Rough figures, taken from calculations and perturbed at random

| crystal | space group | system | method | binding energy with the Fermi level at the conduction band's bottom [eV] |
|---|---|---|---|---|
| o-HfO2 | Pca21 | Sr on Hf's site next to Sr on Hf's site | approximate HSE06 | -0.16 |